These calculated values have been blurred a little, so none is exact

{"formula": "orthorhombic HfO₂ (hafnium(IV) oxide)", "sg": "Pca2₁", "case": "Sr_Hf", "xc": "approximate HSE", "remark": "the host may rearrange around Sr_Hf(+2); the host may rearrange around Sr_Hf(+1)", "charge-state transition level (+2/+1) referenced to the VBM [eV]": 0.36}